Output of a DFT surrogate for known or invented materials (not first-principles results).

RhVO4 in Cmcm, (131) surface by an ML model of the study of adsorption in HSE06+D4 (starting from r2SCAN's structures) => adsorption energy E_ads of OH calculated using HSE06 with the D4 dispersion correction 0.36 eV
(10-10)-oriented rhombohedral Ni3CoTe8 surface in R-3 by an ML model of the study of adsorption in HSE06+D4 (starting from r2SCAN's structures) => N adsorption energy (HSE06+D4) 2.09 eV
(11-20)-oriented rhombohedral Zn2Co4GaSi surface in R-3m by ML-r2SCAN => DFT-r2SCAN adsorption energy of atomic hydrogen -0.75 eV
(100)-oriented cubic Co3BC surface in Pm-3m by ML-RPBE => DFT (RPBE) adsorption energy for N* -0.45 eV